Surrogate-model predictions

polar orthorhombic HfO2, complex of N in place of one O atom and a F atom at an interstitial site by ML-HSE06 => binding energy of the +3 complex 1.86 eV